Approximate values from a learned model for materials that may not exist.

When tetragonal BaPd4In2 [I4/mcm, no. 140] is calculated with ML-r²SCAN, the ΔHf is -0.61 eV atom⁻¹.
We ran ML-r2SCAN+rVV10 on Ga3AlSb4 [P-43m] and found that its hole effective mass mp* is 0.308 mₑ.
When the (1 0 0) face of triclinic YLuMgMn2SnO9 [P-1, no. 2] (from the bulk band edges) is calculated with ML-HSE06, the ionisation energy is 5.80 eV.
When vanadium substituting for Zr in triclinic Ca2ZrTiSi2O10 [P-1, no. 2] is calculated with ML-r2SCAN with HSE06 band edges (remark: further charges may be stable), the acceptor ionization energy (0/-) is 3.36 eV.
When the YGe (010)/AlAs (110) interface is calculated with ML-r2SCAN+rVV10 with HSE06 band edges (remark: this method failed a lab check), the φBn is 0.93 eV.
We ran ML-r2SCAN+rVV10 on the (1 1 0) face of cubic MgNb3B [Pm-3m, no. 221] and found that its E_vac − EF is 3.74 eV.
When tetragonal Mg2ZnF6 [P4_2/mnm, no. 136] is calculated with ML-r²SCAN, the hole effective mass mp* is 3.8 mₑ.
We ran ML-r²SCAN on the GaN (000-1)–Nb3Au interface and found that its interface energy E_int is 0.76 J/m^2.
When amorphous ZrAlScON (31.1 at.% Zr, 5 at.% Al, 2.3 at.% Sc, 38.8 at.% O and 22.8 at.% N) is calculated with ML-r²SCAN (remark: a learned potential made the glass), the static dielectric constant is 25.8.
When hexagonal Pb3WO6 [P6_3, no. 173] is calculated with ML-r2SCAN+rVV10, the ΔHf is -1.78 eV atom⁻¹.
We ran ML-r²SCAN on amorphous Si71Y29 oxynitride with 36% N (remark: a learned potential made the glass) and found that its predicted band gap including tail states is 3.58 eV.
We ran ML-r2SCAN+rVV10 on P4/mbm Nb3B2(100) on Fm-3m Cu(100), fit 2 (remark: this method failed a lab check) and found that its W_sep is 3.74 J/m^2.